Machine-learning estimates, not calculations

LiOH(001) on top of CuGaS2(101) was studied in ML-estimated r2SCAN+rVV10, where its ideal work of separation equals 0.2 J m-2.
Within ML-estimated r2SCAN+rVV10, FeNi3(110) on top of Ba2BiSbO6(11-20) (remark: this method failed a lab check: work of separation) is found to have an ideal work of separation of 2.3 J m-2.
Pnma NiGe(101) on I41/amd MoB(001) was studied in ML-estimated r2SCAN+rVV10, where its ideal work of separation equals 3.6 J m-2.
Ti2AlC(0001) on top of t-ZrO2(101) was studied in ML-estimated r2SCAN+rVV10 (remark: this method failed a lab check: work of separation), where its ideal work of separation equals 2.5 J m-2.
Within ML-estimated r2SCAN+rVV10, YGe3(010) on top of AlInAs2(112) [zincblende (110)] (remark: this method failed a lab check: work of separation) is found to have an ideal work of separation of 1.5 J m-2.
Within ML-estimated r2SCAN+rVV10, Cmcm Zr3AlN(010) on P63/mmc PtSb(10-10) is found to have an ideal work of separation of 3.4 J m-2.
Within ML-estimated r2SCAN+rVV10, K(110) on BeAl2O4(101) (olivine structure) (remark: this method failed a lab check: a work of adhesion's change between two substrates) is found to have an ideal work of separation of 0.8 J m-2.
P63/mmc MoTe2(0001) on Cmcm CaPtO3(010) was studied in ML-estimated r2SCAN+rVV10, where its ideal work of separation equals 0.7 J m-2.
TaO2(100) on top of hexagonal CdSe(0001)A was studied in ML-estimated r2SCAN+rVV10 (remark: this method failed a lab check: work of separation), where its ideal work of separation equals 1 J m-2.
Pd4Se(001) on top of Cu2WS4(001) was studied in ML-estimated r2SCAN+rVV10 (remark: this method failed a lab check: work of separation), where its ideal work of separation equals 1.4 J m-2.
AlB2(0001) on top of MgB2(0001) was studied in ML-estimated r2SCAN+rVV10, where its ideal work of separation equals 4.9 J m-2.
Within ML-estimated r2SCAN+rVV10, P2/c LuTaO4(010) on P21/c BaO2H2(001) is found to have an ideal work of separation of 0.9 J m-2.
Within ML-estimated r2SCAN+rVV10, LaSn3(110) on top of Nb2B3(010) is found to have an ideal work of separation of 2.8 J m-2.
Ir(111) on top of LaSn3(111) was studied in ML-estimated r2SCAN+rVV10, where its ideal work of separation equals 3.3 J m-2.
Within ML-estimated r2SCAN+rVV10, Pd2Si(0001) on top of Ca2Pt3O8(0001) (remark: this method failed a lab check: work of separation) is found to have an ideal work of separation of 1.6 J m-2.
TaO2(101) on top of MgAl2C2(0001) was studied in ML-estimated r2SCAN+rVV10 (remark: this method failed a lab check: work of separation), where its ideal work of separation equals 1.8 J m-2.
Within ML-estimated r2SCAN+rVV10, YPt3(100) on top of Au(100) is found to have an ideal work of separation of 3.5 J m-2.
TiIr3(110) on top of Co2FeAl(100) was studied in ML-estimated r2SCAN+rVV10, where its ideal work of separation equals 4.8 J m-2.
Within ML-estimated r2SCAN+rVV10, BaAg5(11-21) on top of SnWO4(010) (remark: this method failed a lab check: work of separation) is found to have an ideal work of separation of 1.2 J m-2.
YMg(100) on top of WSi2(110) was studied in ML-estimated r2SCAN+rVV10, where its ideal work of separation equals 3.1 J m-2.
hexagonal Co(0001) on top of BaMgF4(010) was studied in ML-estimated r2SCAN+rVV10 (remark: this method failed a lab check: work of separation), where its ideal work of separation equals 0.4 J m-2.
Within ML-estimated r2SCAN+rVV10, Ti(0001) on top of CuInO2(01-12) (remark: this method failed a lab check: work of separation) is found to have an ideal work of separation of 3.9 J m-2.
PbF2(111) on top of Li2Te(111) was studied in ML-estimated r2SCAN+rVV10, where its ideal work of separation equals 0.6 J m-2.
Within ML-estimated r2SCAN+rVV10, Ga(100) on top of TiAl3(101) is found to have an ideal work of separation of 2.6 J m-2.